Estimated by a model fitted to DFT

We ran estimated r²SCAN+rVV10 on Cmcm TiSi2(010) on a Fm-3m LiF(100) substrate (remark: this method failed a lab check: work of separation) and found that its W_sep is 0.65 J m-2.

When P4/mbm Nb3B2(111) on Cmcm YGe(001) is calculated with estimated r²SCAN+rVV10, the W_sep is 2.83 J m-2.

When Im-3m Mo(110) on P4/mmm MnIr(112) is calculated with estimated r²SCAN+rVV10, the W_sep is 4.56 J m-2.

When Pnma MoGe2(001) on a P63/mmc Ru(10-10) substrate is calculated with estimated r²SCAN+rVV10, the W_sep is 4.47 J m-2.